Estimated by a model fitted to DFT

Task: estimate the ML-estimated r2SCAN result for interstitially diffusing Si carrying total charge +4 in SnO [P4/nmm] (tetragonal).
Answer: migration barrier 1.39 eV

Q: What does ML-r2SCAN give for Cu_In + V_In complex, q = -5 in In2O3 (bixbyite)?
A: The rate-limiting migration barrier is 1.86 eV.

Task: estimate the ML-r2SCAN meta-GGA result for vacancy-mediated vanadium diffusion on the copper sublattice in fcc Cu [#225].
Answer: migration barrier 0.78 eV

Q: What does estimated r2SCAN give for the I_Ta-V_Ta pair in WC-type TaN?
A: The kinetic barrier to long-range diffusion is 3.77 eV.

Q: What does surrogate r2SCAN give for interstitial tin diffusion in ZnS [F-43m] (zinc-blende, charge +4)?
A: The activation energy for migration is 1.94 eV.

Q: What does ML-estimated r2SCAN give for F on the O site paired with a O vacancy [+1] in anatase TiO2?
A: The kinetic barrier to long-range diffusion is 2.31 eV.

Task: estimate the ML-r2SCAN result for Ni_C with a neighbouring V_C carrying total charge +2 in 4H-SiC.
Answer: migration barrier 4.99 eV

Q: What does ML-estimated r2SCAN give for Cl substituting N and migrating via a N vacancy in the +3 charge state in GaN [P63mc] (wurtzite)?
A: The migration barrier is 3.91 eV.